Formula  Symmetry  Case  Functional  Remark  Result
orthorhombic Sr2PdO3(101) with a tetragonal Hf2Si(101) overlayer  -  -  ML-r2SCAN+rVV10 with HSE06 band edges  this method failed a lab check  n-type barrier height 0.26 eV
Cs8CrO5(Br3)3F  C2, #5  -  ML-DFT (r2SCAN)  -  shear modulus G 4.06 GPa
Y2In in contact with Ga2AsP(001)  -  -  ML-DFT (r2SCAN)  -  interfacial energy -1.76 J/m2
RbP3O8  Pc, #7  -  ML-DFT (r2SCAN)  -  static relative permittivity 5.51
In2SiS  I-42d, #122  (110) facet  ML-DFT (r2SCAN)  -  E_vac − E_VBM 5.23 eV
Ag4Cd2Al3 intermetallic  R3m, #160  (10-17) facet  ML-DFT (r2SCAN)  -  surface energy σ 0.73 J/m2
Ni6GeSb  P-6m2, #187  (11-22) facet  ML-DFT (r2SCAN)  -  surface energy σ 1.55 J/m2
InxAl1−xP (x = 0.3125)/In0.0625Al0.375Ga0.5625As0.1875P0.8125 heterojunction (substrate: GaAs0.5625P0.4375(001))  -  -  ML-HSE06 + SOC  this method failed a lab check  conduction band step from the first layer to the second layer 0.16 eV
interface between Mg3Ru and a-HfSiO4  -  -  ML-DFT (r2SCAN)  a learned potential made the glass  unrelaxed Wad 1.39 J/m2
Pd(111) on a TaN-ended ε-TaN-type TaN(11−21) substrate  -  -  ML-r2SCAN+rVV10  this method failed a lab check  separation work 3.58 J/m2
AgMg(110) on an YVO4(110) substrate  -  -  ML-r2SCAN+rVV10  this method failed a lab check  separation work 0.89 J/m2
AlAs1−xPx (x = 0.5)/GaAs1−xPx (x = 0.0625) heterojunction (substrate: GaAs(001))  -  -  ML-HSE06 + SOC  this method failed a lab check  valence band step from the second layer to the first layer -0.74 eV
W13Mo3 intermetallic  Amm2, #38  (111) facet  ML-RPBE  -  energy of carbon adsorption with the revised Perdew–Burke–Ernzerhof (RPBE) functional 1.04 eV
Hf29Si5.4Lu4.3O33.7N27.6 glass  -  -  ML-r2SCAN+rVV10  a learned potential made the glass  Young's modulus (Y) 154 GPa
Ga4SiC4  P63mc, #186  missing C atom (V_C)  ML-hybrid DFT (HSE06)  further charges may be stable  (0/1+) charge transition level above the VBM 1.27 eV
Ba2LaTa3O11  Immm  (001) surface  ML-RPBE  -  energy of hydrogen adsorption with the revised Perdew–Burke–Ernzerhof (RPBE) functional 1.25 eV